Calculated results with some random noise added

1. monoclinic HfO2, Li interstitial beside a Zr atom occupying a Hf site: approximate HSE06 (remark: some electrons of Zr_Hf–Li_i(-1) may be the host's own; some electrons of Li_i(-1) may be the host's own) charge-conserving binding energy for Zr_Hf(0) + Li_i(-1) → Zr_Hf–Li_i(-1) 0.27 eV
2. α-Al2O3, N_O-H_i pair: approximate HSE06 (remark: N_O–H_i(+4) may not be converged; the host may rearrange around N_O–H_i(+4)) ε(+4/+2) referenced to the valence band edge 0.2 eV